ML estimates for materials that may not exist (not calculations)

When the neutral point defect V(N) in Si4N (space group No. 166) (N-rich) is calculated with ML-DFT-r2SCAN, the formation energy is 3.2 eV.

We ran ML-DFT-r2SCAN on the neutral point defect V(N) in Sr2Hf7N11 (space group No. 12) (N-rich) and found that its formation energy is -0.4 eV.

We ran ML-r2SCAN+U on the neutral point defect V(O) in Pb3ZrTi2O9 (space group No. 25) (O-rich) and found that its formation energy is 5.3 eV.

We ran ML-DFT-r2SCAN on the neutral point defect V(Se) in Y6P2Se3S4 (space group No. 12) (Se-rich) and found that its formation energy is 3.9 eV.

When a neutral Nb vacancy in Dy2Nb5 (space group P21/c) (Nb-rich) is calculated with ML-DFT-r2SCAN, the formation energy is 1.7 eV.

We ran ML-DFT-r2SCAN on the neutral point defect V(O) in C6H5BrN2O (space group No. 14) (O-rich) and found that its formation energy is 2.6 eV.

When the neutral point defect V(In) in Zr3Ir2In3 (space group No. 189) (In-rich) is calculated with ML-DFT-r2SCAN, the formation energy is 2.2 eV.

When the neutral point defect V(N) in Zn2W10N13 (space group No. 139) (N-rich) is calculated with ML-DFT-r2SCAN, the formation energy is 0.9 eV.

We ran ML-DFT-r2SCAN on the neutral point defect V(Ni) in Ti3NiAu2N (space group No. 227) (Ni-rich) and found that its formation energy is 1.4 eV.

We ran ML-DFT-r2SCAN on the neutral point defect V(Zn) in Zn2SiS2 (space group No. 8) (Zn-rich) and found that its formation energy is 1.6 eV.

When the neutral point defect V(S) in GeSiS3 (space group No. 14) (S-rich) is calculated with ML-r2SCAN+rVV10, the formation energy is 2.3 eV.

When the neutral point defect V(Si) in Si5Te4 (space group No. 87) (Si-rich) is calculated with ML-DFT-r2SCAN, the formation energy is 0.0 eV.